MnAl7Cr7Ga7F46 (C2/m) / ML-HSE / predicted band gap: 2.7 eV
Hg3(NbO4)2(OH)2·H2O (#15) / ML-HSE / predicted band gap: 3.5 eV